Properties predicted by machine learning for possibly hypothetical materials (not first-principles results).

ML-r2SCAN run on Ca8AgTi2 [Ibam] finished: compression modulus = 24.4 GPa
ML-r2SCAN+D3 run on As11Ge28Se61 glass (remark: a learned potential made the glass) finished: estimated Eg excluding tail states = 1.64 eV
ML-HSE06 run on ordered Sn0.4Ge0.6Se [R3m] finished: estimated Eg = 0.33 eV
ML-r2SCAN run on Ba2Au3 [Cmcm], (010) face finished: surface energy σ = 0.35 J/m2
ML-r2SCAN+rVV10 with HSE06 band edges run on ZrO2-terminated cubic perovskite-structured BaZrO3 (001)–RuAl (110) interface finished: barrier height ΦBn = 1.72 eV
ML-r2SCAN run on Tm6AlCoNi [I-4c2] finished: compression modulus = 62 GPa
ML-HSE06 + spin-orbit coupling run on GaAs/ZnMgSe (Zn content 56.25%) heterostructure, coherently strained to (001)-oriented GaAs (remark: this method failed a lab check) finished: ΔEc (Zn0.5625Mg0.4375Se relative to GaAs) = 0.20 eV
an ML model of a learned potential run on Si0.79Sr0.21OxNy glass (N/(N+O) = 0.28) finished: density ρ = 3.01 g cm⁻³